{"formula": "CdZn2Te3", "sg": "Cc, #9", "case": "substitutional indium on the cadmium site (In_Cd), Δμ at the growth limit of lowest defect ΔHf", "xc": "ML-r2SCAN+rVV10 with HSE06 band edges", "remark": "further charges may be stable", "defect formation energy with EF halfway between the VBM and CBM [eV]": 0.3}
{"formula": "α-Bi2Mo3O12", "case": "substitutional fluorine on the oxygen site (F_O), Δμ at the growth limit of lowest defect ΔHf", "xc": "ML-r2SCAN with HSE06 band edges", "remark": "further charges may be stable", "defect formation energy with EF halfway between the VBM and CBM [eV]": -0.3}
{"formula": "YVO4", "sg": "I41/amd, #141", "case": "vanadium interstitial, Δμ at the growth limit of lowest defect ΔHf", "xc": "ML-r2SCAN with HSE06 band edges", "remark": "further charges may be stable", "defect formation energy with EF halfway between the VBM and CBM [eV]": -0.3}
{"formula": "Sr2GaAsSe5", "sg": "Cmc21, #36", "case": "substitutional nitrogen on the arsenic site (N_As), Δμ at the growth limit of lowest defect ΔHf", "xc": "ML-r2SCAN with HSE06 band edges", "remark": "further charges may be stable", "defect formation energy with EF halfway between the VBM and CBM [eV]": 2.5}
{"formula": "Ba2YSbO6", "sg": "Fm-3m, #225", "case": "yttrium monovacancy (V_Y), Δμ at the growth limit of lowest defect ΔHf", "xc": "ML-r2SCAN with HSE06 band edges", "remark": "further charges may be stable", "defect formation energy with EF halfway between the VBM and CBM [eV]": -0.3}
{"formula": "Be2SnSiAs4", "sg": "I-4", "case": "Li on Be's site, in the growth that favours it most", "xc": "ML-r2SCAN with HSE06 band edges", "remark": "further charges may be stable", "defect formation energy with EF halfway between the VBM and CBM [eV]": 0.5}
{"formula": "W2NCl9", "sg": "P21/c, #14", "case": "boron interstitial defect (B_i)", "xc": "an ML model of the study of a defect (r2SCAN+rVV10, against HSE06's band edges, with one trapped carrier's self-interaction removed)", "remark": "further charges may be stable", "defect formation energy E_f (EF at midgap, most favorable chemical potentials) [eV]": 0.2}
{"formula": "BaLu2O4", "sg": "Pnma, #62", "case": "substitutional chlorine on the oxygen site (Cl_O), Δμ at the growth limit of lowest defect ΔHf", "xc": "ML-r2SCAN with HSE06 band edges", "remark": "further charges may be stable", "defect formation energy with EF halfway between the VBM and CBM [eV]": 1.0}
{"formula": "LiNd(SeO4)2", "sg": "P-1", "case": "interstitial Li, in the growth that favours it most", "xc": "ML-r2SCAN with HSE06 band edges", "remark": "further charges may be stable", "defect formation energy with EF halfway between the VBM and CBM [eV]": 0.7}
{"formula": "InSe", "sg": "P63/mmc, #194", "case": "substitutional tin on the selenium site (Sn_Se)", "xc": "an ML model of the study of a defect (r2SCAN+rVV10, against HSE06's band edges)", "remark": "further charges may be stable", "defect formation energy E_f (EF at midgap, most favorable chemical potentials) [eV]": 1.8}
{"formula": "LiBiSnS4", "sg": "P4/nnc, #126", "case": "tin interstitial (Sn_i), Δμ at the growth limit of lowest defect ΔHf", "xc": "ML-r2SCAN+rVV10 with HSE06 band edges", "remark": "further charges may be stable", "defect formation energy with EF halfway between the VBM and CBM [eV]": 0.5}
{"formula": "CuAl3O5", "sg": "Cmme, #67", "case": "aluminum monovacancy (V_Al), Δμ at the growth limit of lowest defect ΔHf", "xc": "ML-r2SCAN with HSE06 band edges", "remark": "further charges may be stable", "defect formation energy with EF halfway between the VBM and CBM [eV]": 0.1}
{"formula": "Pb3As2Te2S4", "sg": "R-3m, #166", "case": "substitutional selenium on the arsenic site (Se_As), Δμ at the growth limit of lowest defect ΔHf", "xc": "ML-r2SCAN with HSE06 band edges", "remark": "further charges may be stable", "defect formation energy with EF halfway between the VBM and CBM [eV]": 0.8}
{"formula": "ZnGa3ON3", "sg": "P1, #1", "case": "substitutional silver on the gallium site (Ag_Ga)", "xc": "an ML model of the study of a defect (r2SCAN, against HSE06's band edges)", "remark": "further charges may be stable", "defect formation energy E_f (EF at midgap, most favorable chemical potentials) [eV]": 5.5}
{"formula": "MgSiAsP", "sg": "I212121, #24", "case": "phosphorus-on-magnesium antisite (P_Mg), Δμ at the growth limit of lowest defect ΔHf", "xc": "ML-r2SCAN with HSE06 band edges", "remark": "further charges may be stable", "defect formation energy with EF halfway between the VBM and CBM [eV]": 2.1}
{"formula": "Cu2GaAlSe4", "sg": "I-42m, #121", "case": "substitutional silver on the copper site (Ag_Cu), Δμ at the growth limit of lowest defect ΔHf", "xc": "ML-r2SCAN with HSE06 band edges", "remark": "further charges may be stable", "defect formation energy with EF halfway between the VBM and CBM [eV]": 0.2}
{"formula": "ZnO", "sg": "P63mc, #186", "case": "sulfur interstitial defect (S_i)", "xc": "an ML model of the study of a defect (r2SCAN, against HSE06's band edges)", "remark": "further charges may be stable", "defect formation energy E_f (EF at midgap, most favorable chemical potentials) [eV]": 3.5}
{"formula": "K2SnTe5", "sg": "Pbcm, #57", "case": "tellurium-on-tin antisite (Te_Sn), Δμ at the growth limit of lowest defect ΔHf", "xc": "ML-r2SCAN+rVV10 with HSE06 band edges", "remark": "further charges may be stable", "defect formation energy with EF halfway between the VBM and CBM [eV]": 0.5}
{"formula": "BaCu2O3", "sg": "Immm, #71", "case": "barium interstitial (Ba_i), Δμ at the growth limit of lowest defect ΔHf", "xc": "ML-r2SCAN with HSE06 band edges", "remark": "further charges may be stable", "defect formation energy with EF halfway between the VBM and CBM [eV]": 6.3}
{"formula": "Sr5Ga6O14", "sg": "P21/c, #14", "case": "substitutional lithium on the strontium site (Li_Sr)", "xc": "an ML model of the study of a defect (r2SCAN, against HSE06's band edges)", "remark": "further charges may be stable", "defect formation energy E_f (EF at midgap, most favorable chemical potentials) [eV]": 0.8}
{"formula": "SrBa3O4", "sg": "Pm-3m, #221", "case": "fluorine interstitial defect (F_i)", "xc": "an ML model of the study of a defect (r2SCAN, against HSE06's band edges)", "remark": "further charges may be stable", "defect formation energy E_f (EF at midgap, most favorable chemical potentials) [eV]": 0.7}
{"formula": "orthorhombic germanium monoxide", "sg": "Pca2_1, #29", "case": "Tb incorporated on the Ge sublattice, at the chemical potential limit most favorable to the defect", "xc": "ML-r2SCAN+rVV10 with HSE06 band edges", "remark": "further charges may be stable", "defect formation energy with EF halfway between the VBM and CBM [eV]": 2.6}
{"formula": "LaScAl2O6", "sg": "Pmn21", "case": "interstitial H", "xc": "an ML model of the study of a defect (r2SCAN, against HSE06's band edges)", "remark": "further charges may be stable", "defect formation energy E_f (EF at midgap, most favorable chemical potentials) [eV]": 1.9}
{"formula": "NaLi3Zn6F16", "sg": "Fmmm, #69", "case": "sodium-on-zinc antisite (Na_Zn), Δμ at the growth limit of lowest defect ΔHf", "xc": "ML-r2SCAN with HSE06 band edges", "remark": "further charges may be stable", "defect formation energy with EF halfway between the VBM and CBM [eV]": -0.7}